{"formula": "tetragonal Na4RuPt6Bi6", "sg": "I4/mmm, #139", "xc": "ML-r2SCAN+rVV10, quasi-harmonic to first order", "direction-averaged linear expansion coefficient αL(300 K) computed with the r2SCAN functional [10⁻⁶/K]": 17.0}
{"formula": "orthorhombic Ta3N4", "sg": "Amm2, #38", "xc": "ML-r²SCAN", "average linear thermal expansivity at T = 300 K [10⁻⁶/K]": 5.3}